Estimates, from a fitted model

For each compound: ML-estimated formation enthalpy per atom [eV/atom]; ML-estimated volume per atom [Å³]; ML-estimated thermal conductivity [W/(m K)]; ML-estimated Debye temperature [K]; ML-estimated Young's modulus [GPa]
TlNiSbClF7 is -2.08, 17.00, 1.0, 210, 35.1
Te3Mo2 is -0.31, 24.6, 3.3, 150, 45.4
Cl3GdO12 is -0.71, 13.39, 2.4, 300, 40.8
Co0.27Zn0.73O is -1.64, 11.05, 7.3, 450, 139
Cr2Nb2O11 is -2.15, 14.55, 3.7, 350, 65
BiSe0.7S0.3I is -0.37, 31.4, 0.58, 130, 29.8
ZrGeRh2 is -0.93, 15.37, 7.9, 310, 190
NaCrH2CO5 is -1.72, 9.98, 2.4, 490, 81
CoC2 is 0.29, 8.31, 37, 740, 310
LaGa3 is -0.59, 21.6, 22, 290, 101
Cs2Te3 is -0.86, 44.9, 0.59, 120, 20.8
PbICl is -0.92, 31.2, 0.50, 120, 25.8
MnF4 is -2.33, 12.35, 2.7, 310, 42.2
KPr2NbO6 is -3.25, 15.17, 1.6, 370, 121
V2O2.8N0.2 is -2.44, 10.01, 4.5, 590, 210
VCd4 is 0.08, 20.3, 24, 210, 82
Li2HoO10 is -1.06, 11.82, 1.5, 350, 58
CaB4 is -0.44, 10.53, 22, 880, 246
SmMoBrO4 is -2.60, 17.81, 2.5, 280, 68
HfTiPbS5 is -1.35, 21.8, 1.0, 230, 60
AgSn2I5 is -0.46, 35.6, 0.33, 120, 22.8
Co2Pt3 is -0.10, 13.62, 56, 310, 249
IrAs is -0.33, 15.71, 11, 290, 197
KInCl4 is -1.67, 30.0, 1.1, 160, 15.0
RbAl2H7 is -0.19, 13.94, 3.5, 340, 29.2
Ga2O (I41/amd) is -1.04, 15.23, 17, 330, 90
V2Cu is 0.04, 13.17, 25, 420, 172
CsPbO2 is -1.30, 21.5, 1.1, 170, 46.7
CuHgO2 is -0.61, 13.20, 4.4, 210, 63
Sb4Se5 is -0.24, 27.6, 0.8, 180, 42.8
Cs3BMo3O12 is -2.23, 18.00, 1.1, 230, 38.2
YAu3 is -0.66, 19.31, 37, 190, 90